Machine-learning estimates, not calculations

Q: What does estimated HSE give for chromium hopping between interstitial positions in tetragonal ZrO2 [P42/nmc] (doubly positive)?
A: The migration barrier is 2.27 eV.

Task: estimate the ML-HSE result for N on B's site next to a vacancy of N in h-BN [P63/mmc] (remark: shallow levels aren't counted).
Answer: transition level above valence band (0/-1) 3.97 eV

Task: estimate the ML-predicted HSE result for the aluminum–chlorine complex (AlGa–ClP) in zinc-blende GaP (remark: shallow levels aren't counted).
Answer: transition level above valence band (+2/+1) 1.35 eV

Q: What does surrogate HSE give for the lanthanum–sodium complex (LaHf–NaHf) in m-HfO2 (remark: shallow levels aren't counted)?
A: The transition level below conduction band (0/-1) is 4.84 eV.

Task: estimate the estimated HSE result for magnesium hopping between interstitial positions in α-quartz SiO2 [P3221] (net charge 0).
Answer: migration barrier 0.7 eV

Q: What does estimated HSE give for the manganese–oxygen complex (Mn_i–O_i) in 2H-WSe2?
A: The binding energy (positive if they attract) (Mn_i(0) + O_i(0) → Mn_i–O_i(0)) is 1.38 eV.

Q: What does surrogate HSE give for the beryllium–tin complex (BeSi–SnSi) in beta-Si3N4 (remark: shallow levels aren't counted)?
A: The transition level below conduction band (-2/-4) is 0.75 eV.

Q: What does ML-estimated HSE give for the indium–zinc complex (InSi–ZnSi) in diamond cubic Si [Fd-3m]?
A: The binding energy (positive if they attract) (In_Si(0) + Zn_Si(0) → In_Si–Zn_Si(0)) is 1.47 eV.

Task: estimate the ML-estimated HSE result for the fluorine–niobium complex (FO–NbLa) in A-type La2O3.
Answer: binding energy (positive if they attract) (F_O(+1) + Nb_La(+1) → F_O–Nb_La(+2)) 0.1 eV

Q: What does ML-estimated HSE give for the beryllium–oxygen complex (BeGe–OSi) in zinc-blende SiGe (ordered alloy structure)?
A: The binding energy (positive if they attract) (Fermi level at mid-gap) is 1.51 eV.

Task: estimate the surrogate HSE result for the cadmium–zinc complex (CdGa–ZnGa) in wurtzite GaN.
Answer: binding energy (positive if they attract) (Cd_Ga(+1) + Zn_Ga(0) → Cd_Ga–Zn_Ga(+1)) 0.43 eV

Q: What does estimated r²SCAN give for diffusion of gold-site sulfur via gold vacancies in fcc Au [Fm-3m]?
A: The migration barrier is 0.29 eV.

Q: What does estimated HSE give for Mg on Si's site next to S on C's site in 4H-SiC [P63mc]?
A: The binding energy (positive if they attract) (Mg_Si(-1) + S_C(+2) → Mg_Si–S_C(+1)) is 1.86 eV.

Task: estimate the ML-predicted HSE result for the magnesium–strontium complex (MgIn–SrGa) in CuAu-type InGaAs2 (ordered alloy structure).
Answer: binding energy (positive if they attract) (Fermi level at mid-gap) -0.15 eV

Task: estimate the estimated HSE result for the arsenic–manganese complex (AsN–MnAl) in 2H-AlN.
Answer: binding energy (positive if they attract) (between neutral defects) 1.03 eV

Q: What does ML-predicted HSE give for B on La's site next to C on O's site in rhombohedral LaAlO3 [R-3c]?
A: The binding energy (positive if they attract) (B_La(0) + C_O(+4) → B_La–C_O(+4)) is 3.15 eV.